Properties predicted by machine learning (not first-principles results).

## Au2 B1 C2 Cr3 Y4 (space group P4/mmm)
ML-r2SCAN results
reflectivity (650 nm): 46.5 %